Rough figures, taken from calculations and perturbed at random

magnesium oxide, scandium–scandium defect pair (Sc_Mg–Sc_Mg); approximate DFT-HSE06; association energy for (Sc_Mg–Sc_Mg) (q = +2) formed from Sc_Mg (q = +1) + Sc_Mg (q = +1) (energy released on pairing) -0.41 eV
m-hafnium oxide, fluorine–strontium defect pair (F_O–Sr_Hf); approximate DFT-HSE06; association energy for EF at midgap (energy released on pairing) 1 eV
sinoite (disilicon dinitride oxide), vacancy–vacancy defect pair (V_N–V_Si); approximate DFT-HSE06 (remark: v_N–v_Si can rearrange into a lower defect; v_N can rearrange into a lower defect; v_Si can rearrange into a lower defect); association energy for (V_N–V_Si) (q = +1) formed from V_N (q = +1) + V_Si (q = 0) (energy released on pairing) 3.07 eV
h-boron nitride, carbon–hydrogen defect pair (C_B–H_i); approximate DFT-HSE06; association energy for neutral pair from neutral constituents (energy released on pairing) 3.86 eV
cubic diamond (carbon), boron–boron defect pair (B_C–B_C); approximate DFT-HSE06; association energy for neutral pair from neutral constituents (energy released on pairing) 2.1 eV
HfSiO4 (I41/amd), F on O's site next to F on O's site; approximate DFT-HSE06 (remark: the host may rearrange around F_O–F_O(-2); the host may rearrange around F_O(-1)); association energy for (F_O–F_O) (q = -2) formed from F_O (q = -1) + F_O (q = -1) (energy released on pairing) -0.73 eV
aluminum nitride, magnesium–zirconium defect pair (Mg_Al–Zr_Al); approximate DFT-HSE06; association energy for (Mg_Al–Zr_Al) (q = +1) formed from Mg_Al (q = 0) + Zr_Al (q = +1) (energy released on pairing) 0.28 eV
HfZrO4 (Pc), F on O's site next to interstitial H, an ordered alloy; approximate DFT-HSE06; association energy for EF at midgap (energy released on pairing) -0.23 eV